{"compound": "a-As₀.₅₅S₀.₄₅", "method": "ML-r2SCAN+D3", "remark": "a learned potential made the glass", "predicted Eg (without band tails) [eV]": 1.82}
{"compound": "a-S₀.₈₄As₀.₁₆", "method": "ML-r2SCAN+D3", "remark": "a learned potential made the glass", "predicted Eg (without band tails) [eV]": 2.29}